| formula | space group | functional | remark | highest zone-center phonon [cm⁻¹] |
|---|---|---|---|---|
| Sc$_{3}$GeS$_{2}$ | No. 2 | ML-r²SCAN+rVV10 | without LO-TO splitting | 322 |
| TiMnIrSi | F-43m | ML-r2SCAN | without LO-TO splitting | 320 |
| BaZrGe$_{2}$O$_{7}$ | No. 14 | ML-r2SCAN | without LO-TO splitting | 902 |
| Ga2O5 | Pmmn | ML-r²SCAN+U+rVV10 | without LO-TO splitting | 1152 |
| Sn$_{2}$TeO$_{6}$ | No. 66 | ML-r²SCANh | without LO-TO splitting | 766 |
| TlYGeSe$_{3}$ | No. 11 | ML-r²SCAN+rVV10 | without LO-TO splitting | 220 |
| Rb$_{2}$Ag$_{2}$HfTe$_{4}$ | No. 132 | ML-r2SCAN | without LO-TO splitting | 194 |
| Nb$_{2}$PSe$_{2}$ | No. 11 | ML-r2SCAN | without LO-TO splitting | 383 |
| UTiNb$_{2}$O$_{10}$ | No. 164 | ML-r²SCAN0 | without LO-TO splitting | 999 |
| CaHf$_{2}$O$_{2}$N$_{2}$ | No. 166 | ML-r2SCAN | without LO-TO splitting | 735 |
| Ag$_{2}$Bi$_{2}$O$_{3}$Se | No. 5 | ML-r²SCAN+rVV10 | without LO-TO splitting | 520 |
| Ba2MgUO6 | P-3m1, no. 164 | ML-r2SCAN | without LO-TO splitting | 751 |
| AgCoO$_{2}$ (silver cobalt oxide) | No. 135 | ML-r2SCAN | without LO-TO splitting | 669 |
| AgBi(CO3)2 | P-1 | ML-r2SCAN | without LO-TO splitting | 1500 |
| chalcopyrite cadmium silicon phosphide | - | ML-r2SCAN | without LO-TO splitting | 482 |
| MgSc$_{2}$Se$_{4}$ (magnesium scandium selenide) | No. 122 | ML-r2SCAN | without LO-TO splitting | 292 |
| Ca$_{3}$LaGaCuAs$_{2}$O$_{12}$ | No. 8 | ML-r2SCAN | without LO-TO splitting | 792 |
| Mg$_{9}$Ta$_{3}$O$_{14}$ | No. 141 | ML-PBEsol+U | without LO-TO splitting | 711 |
| Dy$_{2}$Ti$_{6}$Mn$_{4}$CdS$_{20}$ | No. 5 | ML-r2SCAN | without LO-TO splitting | 386 |
| SrCaHfSiAg$_{2}$F$_{10}$ | No. 156 | ML-r2SCAN | without LO-TO splitting | 706 |
| K$_{3}$Cd(CO$_{3}$)(PO$_{4}$) | No. 11 | ML-r²SCAN+U | without LO-TO splitting | 1481 |
| Ba$_{3}$Sr$_{7}$CaIr$_{4}$O$_{21}$ | No. 155 | ML-r2SCAN | without LO-TO splitting | 720 |
| Pd$_{3}$Mn$_{4}$Ta$_{12}$ | No. 204 | ML-r2SCAN | without LO-TO splitting | 277 |
| Cr$_{5}$As$_{4}$ | No. 87 | ML-r²SCAN+rVV10 | without LO-TO splitting | 284 |